Task: estimate the ML-r2SCAN+U result for FeAs2P2O7 (P-31m, no. 162).
Answer: bulk modulus K 32.5 GPa

Q: What does ML-r2SCAN+rVV10 give for K2Ba6CaBi2I10 (P1, no. 1)?
A: The bulk modulus K is 17.1 GPa.

Q: What does ML-r2SCAN with HSE06 band edges give for Au2Pb on an AlGaN2(10-10) substrate (remark: this method failed a lab check)?
A: The ΦBn is 2.04 eV.

Q: What does ML-HSE06 hybrid DFT give for FeO (010) (Imm2, no. 44) (from the bulk band edges)?
A: The valence band maximum below the vacuum level is 4.65 eV.

Task: estimate the ML-r2SCAN meta-GGA result for TaAl3 on a ZnS(001) substrate.
Answer: γ_int 0.89 J/m²

Q: What does ML-r2SCAN meta-GGA give for γ-LiBO2 (at T = 300 K)?
A: The monoisotopic lattice thermal conductivity is 38 W/m-K.

Task: estimate the ML-r2SCAN meta-GGA result for LiBa3SbO6 (R-3c, no. 167).
Answer: modulus of rigidity 40.5 GPa

Task: estimate the ML-r2SCAN meta-GGA result for Zr6Cr6Si2Ge4N3 (C2/m, no. 12).
Answer: heat of formation -0.85 eV/atom